amorphous Zn0.81Si0.11W0.08O1.27 was studied in ML-r2SCAN with HSE06's shift (remark: a learned potential made the glass; this method failed a lab check), where its predicted Tauc gap equals 3.20 eV. Within ML-r2SCAN with HSE06's shift, amorphous Ti60Nb25Sc11Zr4 oxide (remark: a learned potential made the glass; this method failed a lab check) is found to have a predicted Tauc gap of 4.11 eV. amorphous Y44Bi36Te20 oxide was studied in ML-r2SCAN with HSE06's shift (remark: a learned potential made the glass; this method failed a lab check), where its predicted Tauc gap equals 3.52 eV. amorphous Si0.46S0.44Ti0.1 was studied in ML-r2SCAN with HSE06's shift (remark: a learned potential made the glass; this method failed a lab check), where its predicted Tauc gap equals 1.75 eV. amorphous Sn0.54Zn0.28W0.18O1.9 was studied in ML-r2SCAN with HSE06's shift (remark: a learned potential made the glass; this method failed a lab check), where its predicted Tauc gap equals 3.25 eV. Within ML-r2SCAN with HSE06's shift, amorphous Te82Ni13Zr5 oxide (remark: a learned potential made the glass; this method failed a lab check) is found to have a predicted Tauc gap of 3.56 eV. Within ML-r2SCAN with HSE06's shift, amorphous Si0.64Na0.2P0.16O1.78 (remark: a learned potential made the glass; this method failed a lab check) is found to have a predicted Tauc gap of 6.91 eV. Within ML-r2SCAN with HSE06's shift, amorphous Hf39Mn35Y26 oxynitride with 50% N (remark: a learned potential made the glass; this method failed a lab check) is found to have a predicted Tauc gap of 3.01 eV. Within ML-r2SCAN with HSE06's shift, amorphous S0.33As0.31Sb0.2In0.16 (remark: a learned potential made the glass; this method failed a lab check) is found to have a predicted Tauc gap of 0.61 eV. amorphous Ge89Cu11 oxide was studied in ML-r2SCAN with HSE06's shift (remark: a learned potential made the glass; this method failed a lab check), where its predicted Tauc gap equals 4.57 eV. Within ML-r2SCAN with HSE06's shift, amorphous As0.33Ge0.27Se0.26S0.14 (remark: a learned potential made the glass; this method failed a lab check) is found to have a predicted Tauc gap of 1.15 eV. amorphous Zr60Fe40 oxynitride with 37% N was studied in ML-r2SCAN with HSE06's shift (remark: a learned potential made the glass; this method failed a lab check), where its predicted Tauc gap equals 3.11 eV.